Estimates for ideal, clean interfaces

According to ML-r2SCAN+rVV10, Cu (100) on top of Cr3Si (110) has a separation work of 4.1 J m-2.

At the ML-r2SCAN+rVV10 level, MnSb (10-10) on top of KrF2 (101) (remark: this method failed a lab check: work of separation) shows a separation work of 2.48 J m-2.

According to ML-r2SCAN+rVV10, Pmn21 Cu2ZnSiS4(010) on F-43m CdSe(110) has a separation work of 0.58 J m-2.

According to ML-r2SCAN+rVV10, YZn (110) on top of YMg (100) has a separation work of 2.01 J m-2.